Approximate values: calculated results with some random noise added.

In the approximate hybrid DFT (HSE06) description of phosphorus on the silicon site next to arsenic on the silicon site in zinc-blende Si0.5Ge0.5 (chemically ordered alloy) (remark: As_Si–P_Si can rearrange into a lower defect; P_Si(+1) can rearrange into a lower defect), the binding energy (positive if they attract) (Fermi level at mid-gap) is -0.07 eV.
For the binding energy (positive if they attract) (Fermi level at mid-gap) of Li on Be's site next to a vacancy of Be in wurtzite BeO (P63mc) (remark: Li_Be–v_Be can rearrange into a lower defect), approximate hybrid DFT (HSE06) yields -1.0 eV.
What does approximate DFT (r2SCAN) give for the binding energy (positive if they attract) (C_O(+2) + N_O(0) → C_O–N_O(+2)) of nitrogen on the oxygen site next to carbon on the oxygen site in corundum (Al2O3)? about 3.08 eV.
For the binding energy (positive if they attract) (As_Si(+1) + v_Si(-1) → As_Si–v_Si(0)) of As on Si's site next to a vacancy of Si in zinc-blende SiGe (F-43m, an ordered alloy) (remark: As_Si–v_Si(0) can rearrange into a lower defect), approximate hybrid DFT (HSE06) yields about 0.1 eV.
For the fluorine self-interstitial next to yttrium on the calcium site in fluorite CaF2 (remark: the host may rearrange around Y_Ca–F_i(-1)), we find the approximate PBE0 binding energy (positive if they attract) (Y_Ca(0) + F_i(-1) → Y_Ca–F_i(-1)) to be about 0.32 eV.
The short answer is that the approximate DFT (r2SCAN) binding energy (positive if they attract) (v_Ge(0) + H_i(+1) → v_Ge–H_i(+1)) for the hydrogen interstitial next to a germanium-site vacancy in alpha-quartz GeO2 (remark: v_Ge–H_i(+1) can rearrange into a lower defect; v_Ge–H_i can rearrange into a lower defect; v_Ge can rearrange into a lower defect) is about 1.7 eV.
Here the binding energy (positive if they attract) (Ca_Ga(+1) + Cl_O(+1) → Ca_Ga–Cl_O(+2)) for Ca on Ga's site next to Cl on O's site in β-Ga2O3 (C2/m) is given by approximate DFT (r2SCAN) as about 0.79 eV.
Checked the approximate PBE0 binding energy (positive if they attract) (Li_Zn(-1) + v_Zn(-2) → Li_Zn–v_Zn(-3)) for a zinc-site vacancy next to lithium on the zinc site in InGaZnO4 (P2/m, No. 10, chemically ordered alloy) and got about -0.91 eV.
Checked the approximate hybrid DFT (HSE06) binding energy (positive if they attract) (Mg_Zn(0) + S_O(0) → Mg_Zn–S_O(0)) for sulfur on the oxygen site next to magnesium on the zinc site in wurtzite ZnO and got -0.20 eV.
The predicted binding energy (positive if they attract) (Sc_Si(0) + Ti_Si(0) → Sc_Si–Ti_Si(0)) for titanium on the silicon site next to scandium on the silicon site in 4H-SiC (P6_3mc, No. 186), using approximate hybrid DFT (HSE06), is about 0.14 eV.
Applied to tantalum on the hafnium site next to nitrogen on the oxygen site in ordered Hf0.5Zr0.5O2 (Pc, No. 7, chemically ordered alloy), approximate DFT (r2SCAN) gives the binding energy (positive if they attract) (N_O(-1) + Ta_Hf(0) → N_O–Ta_Hf(-1)) as 0.13 eV.
Note that the approximate hybrid DFT (HSE06) binding energy (positive if they attract) (Al_Si(+1) + Y_Zr(0) → Al_Si–Y_Zr(+1)) for yttrium on the zirconium site next to aluminum on the silicon site in zircon (ZrSiO4) (remark: the host may rearrange around Al_Si–Y_Zr(+1)) is about 0.01 eV.
Modelling Ga on As's site next to Ga on As's site in zinc-blende GaAs (F-43m) with approximate hybrid DFT (HSE06), one finds that the binding energy (positive if they attract) (Fermi level at mid-gap) is 0.95 eV.
For titanium on the hafnium site next to magnesium on the hafnium site in ordered Hf0.5Zr0.5O2 (Pc, No. 7, chemically ordered alloy) (remark: the host may rearrange around Mg_Hf(0)), the binding energy (positive if they attract) (Mg_Hf(0) + Ti_Hf(0) → Mg_Hf–Ti_Hf(0)) at the approximate hybrid DFT (HSE06) level of theory is 0.45 eV.
Within the approximate hybrid DFT (HSE06) approximation, the binding energy (positive if they attract) (Al_Ga(0) + v_Ga(-3) → Al_Ga–v_Ga(-3)) for Al on Ga's site next to a vacancy of Ga in wurtzite GaN (P63mc) takes the value 0.2 eV.
Within approximate hybrid DFT (HSE06), the binding energy (positive if they attract) (Nb_Hf(-1) + O_i(-2) → Nb_Hf–O_i(-3)) for the oxygen self-interstitial next to niobium on the hafnium site in monoclinic HfO2 (remark: the host may rearrange around Nb_Hf–O_i(-3)) comes to 0.21 eV.
What does approximate PBE0 give for the binding energy (positive if they attract) (Ti_Al(+1) + Zn_Al(0) → Ti_Al–Zn_Al(+1)) of Ti on Al's site next to Zn on Al's site in wurtzite AlN (P63mc)? about 0.7 eV.
Method: approximate hybrid DFT (HSE06); property: binding energy (positive if they attract) (Li_Ga(-2) + Li_i(+1) → Li_Ga–Li_i(-1)); structure: the lithium interstitial next to lithium on the gallium site in wurtzite GaN (P6_3mc, No. 186); value: about 1.57 eV.
